Surrogate-model predictions

## tetragonal BaTiO3(110) on an orthorhombic PtO2(010) substrate
surrogate r²SCAN+rVV10 results
interfacial work of separation: 1.69 J/m²

## P63/mmc Tc(10-11) on Pm-3m Cu3Au(111)
surrogate r²SCAN+rVV10 results
interfacial work of separation: 3.97 J/m²

## cubic PdCu3(110) on an orthorhombic RuB2(100) substrate
surrogate r²SCAN+rVV10 results
interfacial work of separation: 3.63 J/m²

## cubic TiN(100) on an orthorhombic SrSn(010) substrate
surrogate r²SCAN+rVV10 results
interfacial work of separation: 0.72 J/m²

## tetragonal MoSi2(001) on a tetragonal CrO2(110) substrate
surrogate r²SCAN+rVV10 results
interfacial work of separation: 2.14 J/m²

## delafossite PtCoO2(0001) on a cubic CeO2(111) substrate
surrogate r²SCAN+rVV10 results
remark: this method failed a lab check: work of separation
interfacial work of separation: 2.79 J/m²

## cubic BaSnO3(100) on a brownmillerite Ba2In2O5(100) substrate
surrogate r²SCAN+rVV10 results
interfacial work of separation: 2.37 J/m²

## cubic LaRh2(100) on a CsCl-type YbIn(100) substrate
surrogate r²SCAN+rVV10 results
interfacial work of separation: 3.26 J/m²

## orthorhombic Sr3As4(110) on a tetragonal Rb2HgO2(001) substrate
surrogate r²SCAN+rVV10 results
interfacial work of separation: 0.34 J/m²

## tetragonal TiSb2(110) on a cubic CoGa(110) substrate
surrogate r²SCAN+rVV10 results
interfacial work of separation: 2.23 J/m²

## B27-TiB(001) on a C15 PrMg2(100) substrate
surrogate r²SCAN+rVV10 results
interfacial work of separation: 3.6 J/m²

## orthorhombic CaMnO3(010) on an orthorhombic SrGd2O4(001) substrate
surrogate r²SCAN+rVV10 results
interfacial work of separation: 1.63 J/m²

## tetragonal BaNb4O6(100) on a rock-salt LiF(100) substrate
surrogate r²SCAN+rVV10 results
remark: this method failed a lab check: work of separation
interfacial work of separation: 0.84 J/m²

## tetragonal SrGa4(101) on a cubic CoAl(100) substrate
surrogate r²SCAN+rVV10 results
interfacial work of separation: 4.37 J/m²

## rock-salt PaN(100) on an α-Pt2Si(101) substrate
surrogate r²SCAN+rVV10 results
interfacial work of separation: 3.1 J/m²

## P4/mmm CoPt(001) on R-3m Ba3As2O8(01-12)
surrogate r²SCAN+rVV10 results
remark: this method failed a lab check: work of separation
interfacial work of separation: 0.82 J/m²

## trigonal TiSe2(0001) on a cubic AlP(111)B substrate
surrogate r²SCAN+rVV10 results
remark: this method failed a lab check: work of separation
interfacial work of separation: 0.19 J/m²

## cubic SrMg(111) on a β-Mo2N(001) substrate
surrogate r²SCAN+rVV10 results
interfacial work of separation: 2.27 J/m²

## tetragonal AgLaOS(102) on a monoclinic MgWO4(110) substrate
surrogate r²SCAN+rVV10 results
interfacial work of separation: 0.8 J/m²

## orthorhombic HfSi2(001) on an orthorhombic Pd3B(010) substrate
surrogate r²SCAN+rVV10 results
interfacial work of separation: 3.3 J/m²

## tetragonal TiAl(001) on a triclinic HfZrO4(001) [baddeleyite (001)] substrate
surrogate r²SCAN+rVV10 results
remark: this method failed a lab check: work of separation
interfacial work of separation: 2.86 J/m²

## orthorhombic Mo2C(111) on a tetragonal BaS3(001) substrate
surrogate r²SCAN+rVV10 results
remark: this method failed a lab check: work of separation
interfacial work of separation: 2.56 J/m²

## fcc Ag(111) on a rhombohedral NdAlO3(0001) substrate
surrogate r²SCAN+rVV10 results
remark: this method failed a lab check: work of separation
interfacial work of separation: 0.67 J/m²

## bcc W(100) on a zinc-blende ZnTe(100) substrate
surrogate r²SCAN+rVV10 results
remark: this method failed a lab check: work of separation
interfacial work of separation: 2.21 J/m²